Values estimated by a neural network for known or invented materials.

compound & method & remark & density [g/cm³] \\
\hline
Ni$_{64}$N$_{31}$Ti$_5$ glass & ML-r2SCAN meta-GGA & a learned potential made the glass & 7.01 \\